Estimates for ideal, clean interfaces

TaN(10-10) [P-62m] deposited on orthorhombic Li2PdO2(011) by ML-estimated r2SCAN+rVV10 (remark: this method failed a lab check: work of separation) => separation work 3.14 J m⁻²